Estimates for ideal, clean interfaces

We ran ML-predicted r²SCAN+rVV10 on Fm-3m ThP(100) on F-43m CdS(100) (remark: this method failed a lab check: work of separation) and found that its work of separation W_sep is 1.38 J/m^2. When the YSi(111) [Cmcm]/Rh2P(111) [Fm-3m] interface is calculated with ML-predicted r²SCAN+rVV10, the work of separation W_sep is 2.86 J/m^2. When the ZrSi(001) [Cmcm]/Sr2SnS4(010) [Ama2] interface is calculated with ML-predicted r²SCAN+rVV10 (remark: this method failed a lab check: work of separation), the work of separation W_sep is 0.99 J/m^2. We ran ML-predicted r²SCAN+rVV10 on the Ti2GaN(0001) [P6_3/mmc]/Rb2Te(111) [Fm-3m] interface (remark: this method failed a lab check: work of separation) and found that its work of separation W_sep is 1 J/m^2. When the Pd(100) [Fm-3m]/LiTl(110) [Pm-3m] interface is calculated with ML-predicted r²SCAN+rVV10, the work of separation W_sep is 3.01 J/m^2. When the Bi2Ru2O7(100) [Fd-3m]/Lu2Ti2O7(100) [Fd-3m] interface is calculated with ML-predicted r²SCAN+rVV10 (remark: this method failed a lab check: work of separation), the work of separation W_sep is 1.64 J/m^2. When P21/m TaS3(10-1) on Fm-3m CeO2(111) is calculated with ML-predicted r²SCAN+rVV10 (remark: this method failed a lab check: work of separation), the work of separation W_sep is 0.35 J/m^2. We ran ML-predicted r²SCAN+rVV10 on the Mo3Te4(01-12) [R-3]/PdAs2(110) [Pa-3] interface and found that its work of separation W_sep is 0.83 J/m^2. We ran ML-predicted r²SCAN+rVV10 on the Zn2PN3(100) [Cmc2_1]/C(111) [Fd-3m] interface and found that its work of separation W_sep is 1.89 J/m^2. We ran ML-predicted r²SCAN+rVV10 on Im-3m W(100) on F-43m SiGe(110) (remark: this method failed a lab check: work of separation) and found that its work of separation W_sep is 4.26 J/m^2. We ran ML-predicted r²SCAN+rVV10 on the Nb3Sn(110) [Pm-3n]/K(110) [Im-3m] interface and found that its work of separation W_sep is 1.15 J/m^2. We ran ML-predicted r²SCAN+rVV10 on P4/nmm PaAs2(001) on Pnnm CuSe2(101) and found that its work of separation W_sep is 0.88 J/m^2.